Formula & Symmetry & System & Theory & Remark & Result \\
\hline
Os(0001)/monolayer SnO contact & - & - & ML-r2SCAN+rVV10 & - & unrelaxed work of separation 2.0 J/m² \\
crystalline Lu on amorphous Al2O3 & - & - & ML-r2SCAN & a learned potential made the glass & unrelaxed work of separation 4.8 J/m² \\
Sn4TeSe3 & Pm & - & ML-optB86b-vdW & - & formation energy -0.4 eV/atom \\
Sc5Bi4Se & Immm, #71 & (010) face & ML-PBEsol & - & surface energy 0.5 J/m2 \\
Y(0001) on top of scheelite-structured CaWO4(112) & - & - & ML-r2SCAN+rVV10 with HSE06 band edges & - & electron barrier 0.9 eV \\
YRh on CdZnTe2(001) & - & - & ML-r2SCAN & - & interface energy -0.3 J/m² \\
hexagonal Nb5N6(0001) on monoclinic PbTi3O7(001) & - & - & ML-r2SCAN+rVV10 & this method failed a lab check & work of separation 2.1 J/m² \\
double-layer Sn2TlS3 & - & - & ML-r2SCAN+rVV10 & this method failed a lab check & work of separation 0.43 J/m² \\
CaDy2S4 & Pnma, #62 & (001) face & ML-RPBE & - & adsorption energy of O by RPBE 1.1 eV \\
Sc4Al6Te9O33 & P212121, #19 & - & ML-r2SCAN & - & shear modulus 56 GPa \\
Ca5La2O8 & Immm, #71 & neutral vacant calcium site, Ca-rich growth conditions & ML-r2SCAN & - & formation energy 7.9 eV \\
Sc2Co3Cu & R-3m & (01-15) surface & ML-r2SCAN & - & work function 3.8 eV \\